Machine-learning estimates for possibly hypothetical materials (not calculations):

We ran ML-r²SCAN+rVV10 on Eu2IrSnBi (C2) and found that its formation energy per atom is -0.75 eV/atom.
We ran ML-r2SCAN meta-GGA on Ge2CuPd2P3 (P1) and found that its formation energy per atom is -0.21 eV/atom.
We ran ML-r2SCAN meta-GGA on LaSi3 (Cmcm) and found that its formation energy per atom is -0.41 eV/atom.
We ran ML-r²SCAN+U on Ba4MgO5 (C2/m) and found that its formation energy per atom is -2.73 eV/atom.
We ran ML-r2SCAN meta-GGA on YMn4P2 (Pnnm) and found that its formation energy per atom is -0.75 eV/atom.
We ran ML-r2SCAN meta-GGA on ScZr3Pd4 (I4/mmm) and found that its formation energy per atom is -0.66 eV/atom.
When Sr2In3N2 (Immm) is calculated with ML-r2SCAN meta-GGA, the formation energy per atom is -0.48 eV/atom.
When Si3N2 (I4/mmm) is calculated with ML-r2SCAN meta-GGA, the formation energy per atom is -0.54 eV/atom.
We ran ML-r²SCAN+rVV10 on LaIn2S4 (Cmcm) and found that its formation energy per atom is -1.30 eV/atom.
When BaHg2SnSe5 (P-1) is calculated with ML-r2SCAN meta-GGA, the formation energy per atom is -0.79 eV/atom.
We ran ML-r2SCAN meta-GGA on NaCd11 (I41/amd) and found that its formation energy per atom is -0.05 eV/atom.
We ran ML-r²SCAN+rVV10 on SnH10C6SN8 (P21/m) and found that its formation energy per atom is -0.02 eV/atom.